In place of calculations or measurements, all entries below give a machine-learned model's estimate of what the named method would yield. Some random noise has been added.

Our ML-predicted hybrid DFT (HSE06) estimate of the pair binding energy for neutral pair from neutral constituents (isolated defects minus complex) for Zn on W's site next to interstitial Hf in 2H-WS2 (P63/mmc) is 4.4 eV.
Based on ML-predicted hybrid DFT (HSE06), the binding energy E_b (energy released on pairing) for neutral defects for a complex of O at an interstitial site and Au replacing Zn in cubic ZnTe is estimated at 0.55 eV.
ML-predicted hybrid DFT (HSE06) | the Sc-Se pair (Sc_Al–Se_O) in alpha-alumina (R-3c, No. 167) | binding energy (energy cost of separating the pair) for neutral pair from neutral constituents | 0.3 eV
For an Au–B defect pair (Au_i–B_i) in GaP, the ML-predicted hybrid DFT (HSE06) E_bind (neutral pair from neutral constituents, isolated defects minus complex) is about 1.61 eV.
What does ML-predicted hybrid DFT (HSE06) give for the pair stabilization energy (energy saved by combining two neutral defects into a neutral complex) of an extra O atom on the monolayer next to the Ge_Te substitutional defect in 1L-MoTe<sub>2</sub>? 1.8 eV.
Modelling Hf on Si's site next to interstitial Zn in beta-Si3N4 (P63/m) with ML-predicted hybrid DFT (HSE06), one finds that the complex binding energy (neutral defects, energy cost of separating the pair) is 0.93 eV.
The entry for a complex of Cu at an interstitial site and Hf at an interstitial site (Cu_{i}–Hf_{i}) in A-La2O3 records the ML-predicted hybrid DFT (HSE06) complex binding energy (neutral pair from neutral constituents, energy cost of separating the pair) as 0.6 eV.
Method: ML-predicted hybrid DFT (HSE06); property: association energy for neutral defects (positive = bound); structure: P on Ga's site next to interstitial Cr in wurtzite GaN (P63mc); value: about 1.48 eV.
With exchange and correlation described by ML-predicted hybrid DFT (HSE06), the E_bind (> 0 is attractive) for neutral defects for the W(Al)-Zr(i) complex in rhombohedral lanthanum aluminium oxide (R-3c) is about 1.3 eV.
[ML-predicted hybrid DFT (HSE06)] The pair dissociation energy (energy needed to split the neutral pair into isolated neutral defects) for a single F adatom next to an adsorbed Ta atom in 1L-WSe<sub>2</sub> is 2.94 eV.
Entry for Sc_i-Ta_i in cubic Sc2O3 (Ia-3): ML-predicted hybrid DFT (HSE06) binding energy (positive if they attract) (between neutral defects) = -0.25 eV.
The predicted pair binding energy for neutral pair from neutral constituents (positive if bound) for a substitutional Au impurity at the Ga site neighboring a substitutional Sb impurity at the As site in GaAs, using ML-predicted hybrid DFT (HSE06), is 0.4 eV.
In the case of v_Al-H_O in rhombohedral AlLaO₃, the Eb (energy released on pairing) for neutral pair from neutral constituents from ML-predicted hybrid DFT (HSE06) is 1.6 eV.
ML-predicted hybrid DFT (HSE06) binding energy Eb for neutral pair from neutral constituents (energy released on pairing) for a complex of nitrogen substituting for arsenic and platinum substituting for gallium in cubic gallium arsenide: 0.10 eV.
